Machine-learning estimates for possibly hypothetical materials (not simulated directly).

formula  space group  theory  optical permittivity ε_opt
InTaF6  #82  ML-HSE06  2.47